Machine-learning estimates, not calculations

Calculations on La on C moving with a neighbouring V_C, q = -2 in SiC (3C) with ML-estimated r2SCAN yield an activation energy for migration of 5.12 eV.

Calculations on the Ca_Al substitutional defect as a nearest neighbour of a single Fe atom replacing Al in α-Al2O3 with estimated HSE06 (remark: shallow levels aren't counted) yield a transition level above valence band (-1/-2) of 4.8 eV.

Calculations on Lu substituting for Hf as a nearest neighbour of the N-on-O substitution in monoclinic HfO2 with ML-HSE06 yield a binding energy (positive if they attract) (Lu_Hf(-1) + N_O(+2) → Lu_Hf–N_O(+1)) of 0.68 eV.

Calculations on As on O's site next to Mg on Ga's site in monoclinic Ga2O3 with surrogate HSE06 (remark: shallow levels aren't counted) yield a +4/+2 level, VBM-referenced of 1.53 eV.

With ML-estimated HSE06, we obtain for interstitial hydrogen next to a N_i interstitial in wurtzite AlN (space group P63mc) (remark: shallow levels aren't counted) a -2/-4 level relative to the VBM of 5.58 eV.

With surrogate HSE06, we obtain for Ga substituting for Zr as a nearest neighbour of the O interstitial in monoclinic ZrO2 a binding energy (positive if they attract) (Ga_Zr(-1) + O_i(+2) → Ga_Zr–O_i(+1)) of 1.36 eV.

With ML-predicted HSE06, we obtain for lanthanum in place of one gallium atom paired with an extra, interstitial gallium atom in wurtzite GaN (space group P63mc) (remark: shallow levels aren't counted) an energy of the +3/+1 transition above the valence band top of 2.25 eV.

Calculations on the P_Ga substitutional defect with the Na_Ga substitutional defect as its nearest neighbour in zinc-blende GaAs with ML-estimated HSE06 yield a neutral complex dissociation energy of 2.73 eV.

Calculations on one Sn atom in place of a host Si atom immediately neighbouring the Mg-on-Si substitution in β-Si3N4 with ML-estimated HSE06 yield an energy lowering upon pairing, Mg_Si(-2) + Sn_Si(0) → Mg_Si–Sn_Si(-2) of -0.11 eV.